# Machine-learning estimates for materials that may not exist (not calculations)

According to ML-HSE06, SrCaSi3GaO8 [Amm2] has an estimated least direct gap of 3.9 eV.
According to ML-r²SCAN+rVV10, Na2Si2O5 [P2/c] has a cohesive energy of 5.7 eV/atom.
According to ML-r²SCAN and HSE06, La3Zn4FeH4O8 [C2/c] has an ionic permittivity of 13.
At the ML-r²SCAN+rVV10 level, amorphous BiSiCaOxNy (Bi:Si:Ca = 52:39:9, O:N = 70:30) (remark: a learned potential made the glass) shows a mean coordination of the cations of 4.8.